Estimates, from a fitted model

# ML-estimated hardness H [HV]; ML-estimated melting point [K]; ML-estimated bulk modulus B [GPa]; ML-estimated heat of formation [eV/atom]; ML-estimated highest optical phonon frequency [cm⁻¹]
Si6Pt | 841 1222 130 -0.19 460
Ti4InO3 | 545 1967 173 -2.2 530
TaNCoIrH | 989 1466 248 -0.42 1100
Cs2Rb3Sb2Br11 | 53 756 11.5 -1.4 190
TmTa4 | 373 2375 145 0.01 200
Al2Li2Lu | 290 1103 51 -0.29 420
BaSe10 [Im-3] | 104 645 17.7 -0.38 250
LaMgSn [P-62m] | 287 1603 53 -0.67 240
Nb0.7Ta0.3C0.94 [Fm-3m] | 1629 3751 311 -0.74 610
ZnIn4N6 | 928 1519 142 0.00 700
BaGa2GeO6 | 881 1717 105 -2.4 860
Si0.75Ge0.25F4 | 264 337 12.0 -3.2 940
TlAlS2 | 118 1148 33.2 -1.0 510
Cu3Te2 | 120 1058 71 -0.13 200
Hf6Al5Pd2 | 980 1823 139 -0.60 410
Ta0.6Zr0.4C | 2476 3774 289 -0.9 660
Bi18Cr3Dy3Mg15Sb2 | 162 951 46.4 -0.36 270
BO6 | 214 310 10.7 -0.50 1800
Rb2Zn3O4 | 347 1424 70 -1.7 610
AlSiW | 1051 2025 194 -0.30 460
FeRu2Se4 | 434 1212 86 -0.42 290
Mn3N | 950 1555 149 -0.31 570
PdNdBiPbO6 | 588 1430 124 -1.7 610
CaMn12Rh6 | 615 1555 121 -0.27 290
Ni2MnIn0.27Fe0.73 | 320 1443 141 -0.17 290
GdB0.8Ni3C0.2 | 668 1544 152 -0.46 600
Ni0.3Cr0.7 [Fm-3m] | 514 1615 200 0.04 330
Fe23C6 | 977 1390 170 0.05 660
Sc0.62Rh0.38Mn2 | 653 1508 116 -0.30 300
GeB2Mo5 | 1622 2367 272 -0.36 550
TaCeMoCo | 539 1502 129 -0.16 280
Li2MnS2 | 204 1393 45.0 -1.3 390